Output of a DFT surrogate for possibly hypothetical materials (not simulated directly)

| formula | symmetry | functional | bulk elastic modulus [GPa] |
|---|---|---|---|
| Au3Ir2Te2Y3 | Pm | ML-r2SCAN meta-GGA | 98 |
| Sc8Zn3Pd14Au intermetallic | P4_2/m | ML-r2SCAN meta-GGA | 137 |
| Ti4Ta2Si3C3 | C2/c | ML-r2SCAN meta-GGA | 196 |
| ordered Ba0.5Sr0.5ZnGe | P-3m1 | ML-r2SCAN meta-GGA | 48.9 |
| BiMg2O6P | Cmcm | ML-r2SCAN+rVV10 | 103 |
| neodymium oxytelluride | I4/mmm | ML-r2SCAN+rVV10 | 81 |
| N8PbTe6TlZr16 | Amm2 | ML-r2SCAN meta-GGA | 119 |
| V12CrSn3 intermetallic | Pmmm | ML-r2SCAN meta-GGA | 147 |
| copper iridium oxide (Cu2IrO5) | C2/c | ML-r2SCAN meta-GGA | 167 |
| Au2Co4Ge5In5Sc8 | R3m | ML-r2SCAN meta-GGA | 98 |
| ordered Ba1.5Ca1.5In2AgAu | Cmm2 | ML-r2SCAN meta-GGA | 35.5 |
| BLaSe3 | Pna2_1 | ML-r2SCAN meta-GGA | 46.5 |
| LaTiPt2Zn intermetallic | P6/mmm | ML-r2SCAN meta-GGA | 125 |
| GeIrLi4O6 | C2 | ML-r2SCAN meta-GGA | 117 |
| cubic F6InKRb2 | - | ML-r2SCAN meta-GGA | 38.2 |
| SrMg4Ga8 intermetallic | I4/mmm | ML-r2SCAN meta-GGA | 54 |